# Approximate values from a learned model

Task: estimate the ML-r2SCAN meta-GGA result for KNa$_2$PS$_4$ (space group No. 14).
Answer: static dielectric constant 7.8

Q: What does ML-r2SCAN and r2SCAN+rVV10 give for Ba$_3$Ac$_4$La$_2$Te$_{12}$ (space group No. 2)?
A: The electronic permittivity is 6.80.

Q: What does ML-r2SCAN meta-GGA give for La2IrO6 (space group P42/mnm)?
A: The predicted band gap is 0.61 eV.

Q: What does ML-r2SCAN+rVV10 give for In$_5$Te$_4$P$_5$S$_6$ (space group No. 187)?
A: The formation energy is -0.36 eV per atom.

Q: What does ML-r2SCAN with HSE06 band edges give for a TiTe/ZnO (000$\bar{1}$) stack (remark: this method failed a lab check)?
A: The electron barrier is 0.04 eV.

Q: What does ML-HSEsol give for Mg$_3$CdSb$_8$ (space group No. 21)?
A: The electronic permittivity is 12.5.

Task: estimate the ML-r2SCAN with HSE06 band edges result for a MoB/3C-SiC (110) stack (remark: this method failed a lab check).
Answer: electron barrier 0.67 eV

Q: What does ML-r2SCAN+rVV10 give for a (100)-oriented surface of NbCu$_3$Se$_4$ (space group No. 215)?
A: The surface energy is 0.61 J/m².

Q: What does an ML model of a dielectric-dependent hybrid + spin-orbit coupling give for the Sr$_{0.5}$Pb$_{0.5}$Zr$_{0.75}$Hf$_{0.25}$O$_3$/YLu$_{0.25}$In$_{0.75}$O$_3$ interface (substrate: SrTiO$_3$(001)) (remark: this method failed a lab check)?
A: The electron barrier from the first layer into the second is 0.81 eV.

Q: What does an ML model of a dielectric-dependent hybrid + spin-orbit coupling give for the β-AlGaO$_3$/β-In$_{0.5}$Al$_{1.5}$O$_3$ interface (substrate: β-Al$_{1.5}$Ga$_{0.5}$O$_3$($\bar{2}$01)) (remark: this method failed a lab check)?
A: The hole barrier from the first layer into the second is -0.25 eV.

Task: estimate the ML-r2SCAN+rVV10 result for CaSe (calcium selenide) (space group No. 225).
Answer: mean linear thermal expansion at 300 K 12.9 ppm/K

Q: What does ML-r2SCAN meta-GGA give for Sr$_4$GaSb$_3$O$_{13}$ (space group No. 99)?
A: The mean electron effective mass is 0.30 electron masses.

Q: What does ML-r2SCAN+rVV10 with HSE06 band edges give for monolayer ZrNCl on Ir(111) (remark: this method failed a lab check)?
A: The electron barrier is 0.53 eV.

Task: estimate the ML-r2SCAN meta-GGA result for Rb$_3$K(CO$_3$)$_2$ (space group No. 164).
Answer: electronic permittivity by r2SCAN 2.29

Task: estimate the ML-OFR2 result for Ho$_4$Ni$_3$Zn (space group No. 25) (remark: 4f levels left out).
Answer: predicted band gap 0.00 eV

Task: estimate the ML-HSE06 hybrid DFT result for NiAu$_2$ZrO$_4$ (space group No. 12).
Answer: predicted band gap 2.06 eV

Q: What does ML-r2SCAN meta-GGA give for a neutral lutetium vacancy (V$_{\mathrm{Lu}}$) in Lu$_6$Pt$_4$O$_{17}$ (space group No. 13) (Lu-rich regime)?
A: The formation energy is 11.74 eV.

Task: estimate the ML-r2SCAN meta-GGA result for the (113) surface of Ca2Cu7Zn (space group P-4m2).
Answer: surface energy 1.12 J/m²

Q: What does ML-r2SCAN meta-GGA give for a neutral La vacancy in LaPdIn2 (space group Cmcm) (La-rich)?
A: The formation energy is 2.95 eV.

Task: estimate the ML-r2SCAN, averaged at 300 K, over all directions result for PbTeO$_3$ (lead tellurite) (space group No. 11).
Answer: mean hole mass 1.71 mₑ

Task: estimate the ML-r2SCAN meta-GGA result for a (02$\bar{1}$)-oriented surface of LaMg$_6$In$_2$ (space group No. 1).
Answer: work function 3.65 eV

Task: estimate the ML-r2SCAN+rVV10 result for a (010)-oriented surface of FeRh$_3$Bi$_8$ (space group No. 8).
Answer: surface energy 0.82 J/m²

Task: estimate the ML-r2SCAN+rVV10 result for CsLi$_{12}$Mg$_6$Cu$_6$Au (space group No. 148).
Answer: bulk modulus 24.0 GPa

Q: What does ML-HSE06 + spin-orbit coupling give for the InP$_{0.4375}$As$_{0.5625}$/Al$_{0.1875}$In$_{0.8125}$As interface (substrate: CdS$_{0.9375}$Te$_{0.0625}$(110)) (remark: this method failed a lab check)?
A: The hole barrier from the first layer into the second is -0.08 eV.